1. CrO3 (space group P2_1/m, #11): ML-r²SCAN + SOC r²SCAN energy gap with spin-orbit interaction 1.94 eV